Machine-learning estimates for known or invented materials (not simulated directly)

## Ta0.53Ti0.39Si0.08O2.265 glass
ML-r2SCAN+rVV10 results
remark: a learned potential made the glass
Young's modulus: 95 GPa

## Ca0.65Si0.35O1.35 glass
ML-r2SCAN+rVV10 results
remark: a learned potential made the glass
Young's modulus: 74 GPa

## Si-B-H glass (22 at.% B and 13 at.% H, balance Si, ρ = 2.249 g/cm³)
ML-r2SCAN+rVV10 results
remark: a learned potential made the glass
Young's modulus: 115 GPa

## Mg0.19Ge0.18Sb0.03Se0.6 glass
ML-r2SCAN+rVV10 results
remark: a learned potential made the glass
Young's modulus: 25 GPa

## glassy Co0.64Ta0.07B0.29
ML-r²SCAN results
remark: a learned potential made the glass; the modulus is about 15% above a fully relaxed glass's
Young's modulus: 210 GPa

## silicon aluminum oxynitride glass (Al/(Si+Al) = 0.12, N/(N+O) = 0.65)
ML-r2SCAN+rVV10 results
remark: a learned potential made the glass
Young's modulus: 199 GPa

## amorphous Al48Si35Co17 oxynitride with 50% N
ML-r2SCAN+rVV10 results
remark: a learned potential made the glass
Young's modulus: 176 GPa

## amorphous Zn40Sb36Al12W12 oxide
ML-r2SCAN+rVV10 results
remark: a learned potential made the glass
Young's modulus: 88 GPa

## Ta0.71Si0.25Ga0.04O2.335 glass
ML-r2SCAN+rVV10 results
remark: a learned potential made the glass
Young's modulus: 81 GPa

## hafnium zirconium aluminum oxynitride glass (Zr/(Hf+Zr+Al) = 0.39, Al/(Hf+Zr+Al) = 0.13, N/(N+O) = 0.28)
ML-r2SCAN+rVV10 results
remark: a learned potential made the glass
Young's modulus: 155 GPa

## Ta0.72Ga0.28O2.22 glass
ML-r2SCAN+rVV10 results
remark: a learned potential made the glass
Young's modulus: 89 GPa

## Ge0.18Te0.15Se0.08S0.59 glass
ML-r2SCAN+rVV10 results
remark: a learned potential made the glass
Young's modulus: 14 GPa

## amorphous Zn71Cu17Sn12 oxide
ML-r2SCAN+rVV10 results
remark: a learned potential made the glass
Young's modulus: 96 GPa

## glassy Ta0.74Si0.09P0.17
ML-r²SCAN results
remark: a learned potential made the glass; the modulus is about 15% above a fully relaxed glass's
Young's modulus: 193 GPa

## silicon-boron glass (40 at.% Si and 60 at.% B, ρ = 2.722 g/cm³)
ML-r2SCAN+rVV10 results
remark: a learned potential made the glass
Young's modulus: 230 GPa

## amorphous Zr77Ni16Co7
ML-r²SCAN results
remark: a learned potential made the glass; the modulus is about 15% above a fully relaxed glass's
Young's modulus: 69 GPa